Estimates, from a fitted model

Columns: ML-estimated refractive index; ML-estimated room-temperature thermal conductivity [W/(m K)]; ML-estimated elastic modulus E [gigapascals]
Cs2Ba3La2Se3O16: 1.76, 1.1, 70
K3MgC2O6Cl: 1.53, 1.4, 48.5
Mg3O2: 1.88, 28, 178